These calculated values have been blurred a little, so none is exact.

Next is vanadium migration by the interstitial mechanism in Y2O3 (Ia-3, bixbyite, charge +2, unpaired electrons: 3), where approximate HSE06 hybrid DFT puts the 3D migration barrier at 2.22 eV.
The approximate r2SCAN meta-GGA functional places the 3D migration barrier for Coᵢ diffusion in zinc-blende BN (F4̄3m, cubic, q = 0, unpaired electrons: 1) at 0.95 eV.
What does approximate HSE06 hybrid DFT give for the 3D migration barrier of Pᵢ diffusion in zinc-blende CdTe (F4̄3m, cubic, q = +1) (remark: At the highest saddle the closed shell isn't the lowest electronic state)? 0.3 eV.
System: Auᵢ diffusion in diamond-cubic Si (Fd3̄m, cubic, q = +1); functional: approximate HSE06 hybrid DFT; 3D migration barrier: about 0.1 eV.
The table lists the approximate r2SCAN meta-GGA 3D migration barrier for As migration by the vacancy mechanism in TiN (Fm-3m, rock-salt, on N's site, paired with a vacancy of N) as about 3.4 eV.
For Taᵢ diffusion in zircon-type ZrSiO₄ (I4₁/amd, tetragonal, q = +5), the approximate HSE06 hybrid DFT migration energy barrier along the [0 0 1] direction is about 1.8 eV.
The approximate HSE06 hybrid DFT prediction for the 3D migration barrier of Laᵢ diffusion in zinc-blende ZnS (F4̄3m, cubic, q = +3) is about 1.09 eV.
Method: approximate r2SCAN meta-GGA; property: 3D migration barrier; structure: Caᵢ diffusion in zinc-blende ZnS (F4̄3m, cubic, q = +2); value: 0.51 eV.
What does approximate r2SCAN meta-GGA give for the migration energy barrier Em parallel to the (0 0 1) plane of Moᵢ diffusion in wurtzite BeO (P6₃mc, hexagonal, q = +2, unpaired electrons: 2)? 1.96 eV.
[approximate r2SCAN meta-GGA] The 3D migration barrier for Caᵢ diffusion in rhombohedral LiTaO₃ (R3c, rhombohedral, q = +2) (remark: In r2SCAN the search met a form with two or more host atoms on other elements' sites, 3.2 eV under the path's top) is about 4.82 eV.
Next is Moᵢ diffusion in zircon-type ZrSiO₄ (I4₁/amd, tetragonal, q = +6), where approximate HSE06 hybrid DFT puts the migration energy barrier along the [0 0 1] direction at about 1.2 eV.
In this work, the 3D migration barrier for Feᵢ diffusion in rhombohedral LaAlO₃ (R3̄c, rhombohedral, q = 0) (remark: At the highest saddle the closed shell isn't the lowest electronic state; If the spin changes on the way, to 2 unpaired electrons, the barrier in r2SCAN could be as low as 1.96 eV; If the spin changes on the way, to 2 unpaired electrons, the barrier in HSE06 could be as low as 1.80 eV) at the approximate r2SCAN meta-GGA level is 2.01 eV.
Question: For Beᵢ diffusion in zinc-blende GaP (F4̄3m, cubic, q = +2), what is the 3D migration barrier in approximate r2SCAN meta-GGA? Answer: about 0.98 eV.
